Values estimated by a neural network for possibly hypothetical materials (not calculations).

| formula | symmetry | case | theory | remark | result |
|---|---|---|---|---|---|
| Li$_{3}$Nb$_{2}$SiO$_{13}$ | C2 | - | ML-r2SCAN+rVV10 | - | electron effective mass 12.1 m_e |
| CsF$_{4}$ | P2$_{1}$/c | (102) face | ML-r2SCAN+rVV10 | - | ionization potential 7.82 eV |
| ordered Ga$_{0.125}$Al$_{0.875}$N | Cm | Zn$_\text{Ga}$ | an ML model of the study of a defect (r2SCAN, against HSE06's band edges, with one trapped carrier's self-interaction removed) | further charges may be stable | defect's formation energy in mid-gap, under the growth that favours it 1.00 eV |
| Cs$_{2}$KYCl$_{6}$ | P2$_{1}$/c | - | ML-HSE06 | - | predicted band gap 6.82 eV |
| La | P63/mmc | dilute Rh solute | ML-r²SCAN | - | heat of solution from its element -0.70 eV |
| PdSn$_{3}$ contact to InAlP$_{2}$(001) | - | - | ML-r²SCAN | - | interface energy 0.61 J/m² |
| amorphous SiO$_{2}$/HfO$_{2}$ with a mixed-oxide dipole layer (50% Bi, 50% Hg) | - | - | ML-r²SCAN | a learned potential made the glass; this method failed a lab check; the HfO2 is largely crystalline | threshold shift -0.774 V |
| Ti$_{8}$FeCu$_{3}$ | P4/mmm | (001) face | ML-r²SCAN | - | work function 4.20 eV |
| Ti4Nb2FeRu | P6/mmm | - | ML-r²SCAN | - | bulk modulus 159 GPa |
| trigonal CaMg$_{2}$As$_{2}$(0001) with a tetragonal Ta$_{2}$Ni(110) overlayer | - | - | ML-r2SCAN+rVV10 with HSE06 band edges | this method failed a lab check | electron barrier 0.54 eV |
| glassy As-S-Ga-Si (43 at.% S, 7 at.% Ga and 7 at.% Si, balance As) | - | - | ML-r2SCAN+D3 | a learned potential made the glass | predicted gap without tail states 1.73 eV |
| ScBeCH | P6$_{3}$mc | (11$\bar{2}$0) face | ML-r²SCAN | - | surface energy 1.77 J/m2 |